formula  space group  case  method  remark  result
trigonal Ba3Sn4Ge2  P3m1  -  ML-r²SCAN  -  formation energy from the elements -0.62 eV atom⁻¹
K2Ga3As3O5  C2/m  -  ML-r²SCAN  -  high-frequency dielectric constant ε_∞ (r2SCAN) 4.50
Fe6GaN  R-3  -  ML-r²SCAN  -  electrical resistivity at 300 K 50 μΩ cm
interface of Hg0.1875Mg0.8125Te with CdS0.1875Te0.8125 on a (110) MgSe0.1875Te0.8125 substrate  -  -  ML-HSE06 with spin–orbit coupling  this method failed a lab check  conduction band offset (CdS0.1875Te0.8125 relative to Hg0.1875Mg0.8125Te) -0.69 eV
Sr(SeCN)2  C2/c  interstitial N  ML-HSE06  further charges may be stable  (1+/0) CTL above the VBM 1.15 eV
tetragonal Zr6C2P  P42/mnm  -  ML-r²SCAN  -  average linear thermal expansion coefficient at 300 K 5.9 10⁻⁶/K
interface of Si0.34375Ge0.65625 with In0.6875Ga0.3125As0.5P0.5 on a (001) InP substrate  -  -  ML-HSE06 with spin–orbit coupling  this method failed a lab check  valence band offset (Si0.34375Ge0.65625 relative to In0.6875Ga0.3125As0.5P0.5) 0.60 eV
amorphous B47Mo28W10Si15  -  -  ML-r²SCAN  a learned potential made the glass  mass per unit volume 8.27 g/cm3
orthorhombic Sr2Y2Se5  Pnma  -  ML-r²SCAN  -  predicted electronic band gap 1.90 eV
CuAu(101) bonded to Li2SiO3(100)  -  -  ML-r2SCAN+rVV10 with HSE06 band edges  -  E_c − E_F at the interface 3.85 eV
ThZn6Co2Cu12Ni3  Cmmm  -  ML-r²SCAN  -  predicted electronic band gap 0.00 eV
Hf3Re2Si3  Cmcm  -  ML-r²SCAN  -  compression modulus 199 GPa